# Properties predicted by machine learning for materials that may not exist

At the ML-r2SCAN+rVV10 level, Y2O3(110) (bixbyite structure) covered by Al(111) (remark: this method failed a lab check) shows a Young–Dupré contact angle of 79 degrees.
According to ML-r2SCAN, Ba3MoO5Cl2 (space group Cmcm) has a highest infrared-active longitudinal optical mode frequency of 900 cm-1.
At the ML-r2SCAN+rVV10 level, SrAg2SnSeS3 (space group P1) shows an estimated smallest same-k valence-to-conduction gap with SOC of 0.94 eV.
According to ML-r2SCAN+rVV10, cubic SiGe(110) with a cubic Sc4C3(110) overlayer has an interface dipole (ID) of -2.07 eV.
At the ML-r2SCAN level, Mg2Si2AsP3 (space group C2) shows a polaron binding energy for electrons of 15 meV.
At the ML-r2SCAN with HSE06 band edges level, Mg on Na's site in Na2S (space group Fm-3m) (in the growth that favours it most) (remark: further charges may be stable) shows an E_f(q = +1, E_F = E_VBM) of -2.35 eV.
According to ML-r2SCAN+rVV10, YbBiCl6 (space group Pm) has a hole DOS mass m_dh of 4.5 m₀.
At the ML-r2SCAN+U shifted to the HSE06 gap level, K4VMoF10 (space group P1) shows an E_onset (direct absorption, α = 1/μm) of 5.78 eV.
According to ML-r2SCAN, Er2V4Os2O9 (space group P21) has a characteristic Debye temperature Θ of 471 K.
According to ML-r2SCAN, CaPtCuAs2 (space group P4/nmm) has a L* value of 67.5.
According to ML-r2SCAN, CaIr2MgSi (space group I4mm) has a R at λ = 550 nm of 48.1 %.
At the ML-r2SCAN level, Ca2Co4In3 (space group Cmce) shows an ε_1 at 633 nm of -5.0.
According to ML-r2SCAN, Sn2Mg7 (space group R-3m) has a maximum Drude plasma frequency of 5.30 eV.
At the ML-HSE06, on the structure from r2SCAN+U, of the electrons alone, at long wavelengths level, Ca8Co3RhV4O24 (space group P-1) shows a refraction index of 2.66.
According to ML-r2SCAN with HSE06 band edges, Nb vacancy in SnNb2S6 (space group C2/c) (in the growth that favours it most) (remark: further charges may be stable) has an E_f(q = -1, E_F = E_VBM) of 2.32 eV.
At the ML-r2SCAN level, Li5Mg2Cu13BRh2 (space group I4/mmm) shows an ε_2 at 0.75 eV excluding the intraband (Drude) term of 56.